Estimated by a model fitted to DFT

ML-predicted HSE gives the La-Ba pair (La$_{Zr}$–Ba$_{Zr}$) in monoclinic ZrO$_{2}$ (remark: shallow levels aren't counted) a (1-/3-) defect level below the bottom of the conduction band of 3.34 eV. ML-estimated HSE predicts that the vacancy-W pair (Vac$_{O}$–W$_{La}$) in hexagonal La$_{2}$O$_{3}$ (remark: shallow levels aren't counted) has a (5+/4+) defect level below the bottom of the conduction band of 2.81 eV. estimated HSE gives F on C's site next to Mg on C's site in C (space group Fd-3m) (remark: shallow levels aren't counted) a (1+/0) defect level below the bottom of the conduction band of 3.67 eV. ML-estimated HSE predicts that the N-P pair (N$_{i}$–P$_{O}$) in monoclinic HfO$_{2}$ (remark: shallow levels aren't counted) has a (2+/1+) defect level below the bottom of the conduction band of 2.87 eV. ML-HSE gives the C-Mn pair (C$_{i}$–Mn$_{In}$) in bixbyite In$_{2}$O$_{3}$ (remark: shallow levels aren't counted) a (1+/0) defect level below the bottom of the conduction band of 0.25 eV. estimated HSE gives the Ga-Ge pair (Ga$_{i}$–Ge$_{Ga}$) in zinc-blende GaP (space group F$\bar{4}$3m, no. 216) (remark: shallow levels aren't counted) a (4+/3+) defect level below the bottom of the conduction band of 2.22 eV. ML-predicted HSE gives Ag on Si's site next to Be on Si's site in diamond cubic Si (space group Fd-3m) (remark: shallow levels aren't counted) a (0/1-) defect level below the bottom of the conduction band of 0.87 eV. estimated HSE predicts that the Cu-O pair (Cu$_{i}$–O$_{Zr}$) in HfZrO$_{4}$ (space group Pc, no. 7) (ordered alloy phase) (remark: shallow levels aren't counted) has a (4-/5-) defect level below the bottom of the conduction band of 0.58 eV.